C8H12N2S4 (space group P21/c) by ML-r2SCAN+rVV10 and HSE06 -> double refraction 0.218
CdAl4As4S (space group R3m, rhombohedral) by ML-DFT-r2SCAN -> double refraction 0.051
SrCa2As3PO13 (space group P2_1/c, monoclinic) by ML-DFT-r2SCAN -> double refraction 0.025
C4H6N2O (space group Fdd2) by ML-DFT-HSE06 -> double refraction 0.214
BaNi2GeSeS3 (space group P1, triclinic) by ML-DFT-r2SCAN -> double refraction 0.544
La2GaMo3S3O8 (space group R3, rhombohedral) by ML-DFT-HSE06 -> double refraction 0.174
MgUNF5 (space group P4, tetragonal) by ML-r2SCANh, of the electrons alone, at long wavelengths -> double refraction 0.173
Sr4Ti3O10 (space group Fmm2, orthorhombic) by ML-DFT-HSE06 -> double refraction 0.034
BaMgGeTe3S (space group P1) by ML-DFT-HSE06 -> double refraction 0.265
CaLaCrReO6 (space group Pc, monoclinic) by ML-DFT-HSE06 -> double refraction 0.050
Ca2CdBiSb (space group P2/m, monoclinic) by ML-DFT-HSE06 -> double refraction 0.223
NaBaSbO3 (space group P2_1/c, monoclinic) by ML-r2SCAN and r2SCAN+rVV10 -> double refraction 0.075
SrHfTiO6 (space group P312) by ML-DFT-HSE06 -> double refraction 0.406
Ba6SrCa2Al6O18 (space group R-3m, rhombohedral) by ML-DFT-r2SCAN -> double refraction 0.019
Ca4Mg2O7 (space group Cmce) by ML-DFT-HSE06 -> double refraction 0.039
KAg(NO3)2 (space group C2/m) by ML-r2SCANh, of the electrons alone, at long wavelengths -> double refraction 0.170
BaHfF6 (space group P-1, triclinic) by ML-DFT-HSE06 -> double refraction 0.033
Sr7La3Sc4SbO21 (space group P2/c, monoclinic) by ML-DFT-r2SCAN -> double refraction 0.055
Li4SbPtS6 (space group P-1) by ML-DFT-HSE06 -> double refraction 0.607
MgYInS4 (space group Imma, orthorhombic) by ML-DFT-HSE06 -> double refraction 0.033
MnCl4 (space group P2_1/c, monoclinic) by ML-r2SCAN+U+rVV10 and HSE06 -> double refraction 0.290
Tl2MnCl4 (space group P4/mmm) by ML-DFT-HSE06 -> double refraction 0.044
BaSrTiSiO6 (space group F-43m, cubic) by ML-PBE0, of the electrons alone, at long wavelengths -> double refraction 0.000
Ba2RhVO6 (space group I4/m, tetragonal) by ML-r2SCAN+U, of the electrons alone, at long wavelengths -> double refraction 0.050